# A fitted model's guesses (not first-principles results)

Calculations on SeSnGeO<sub>6</sub> (No. 102) with ML-r²SCAN+U yield a hole effective mass along the c axis of 2.60 m_0. With ML-DFT (r2SCAN), we obtain for Sc<sub>4</sub>Mg<sub>5</sub>In (No. 12) a SOC-corrected cohesive energy of 2.82 eV per atom. Calculations on Ra4BiPO (I4mm) with ML-r²SCAN+rVV10 and r²SCAN yield a polaron mass for holes of 0.56 m_0. Calculations on Hf<sub>3</sub>Nb<sub>4</sub>VFe<sub>4</sub>O<sub>24</sub> (No. 102) with ML-r²SCAN+U and HSE06 yield an IR intensity summed over all modes of 48618 km/mol.